In<sub>2</sub>Si<sub>2</sub>O<sub>5</sub> [Fm-3m, cubic], for T = 300 K
functional: ML-r2SCAN
phonon thermal conductivity κ<sub>ph</sub> in grains of size 100 nm: 1.21 W/m·K

K<sub>2</sub>AmP<sub>4</sub>O<sub>12</sub> [I-4, tetragonal]
functional: ML-r2SCAN shifted to the HSE06 gap
optical anisotropy Δn in the long-wavelength limit: 0.0133